* Sr₂ZnRhO₆ (Fm3̄m): ML-r2SCAN meta-GGA modulus of elasticity in shear 62 GPa
* LiCa2Y7Ag6 (Pm-3m): ML-r2SCAN meta-GGA modulus of elasticity in shear 23.4 GPa
* BaGaSbS₄ (P2₁/m): ML-r2SCAN+rVV10 modulus of elasticity in shear 11.8 GPa
* Sr₂Ag₃Ga₄Al (P4̄m2): ML-r2SCAN meta-GGA modulus of elasticity in shear 26.1 GPa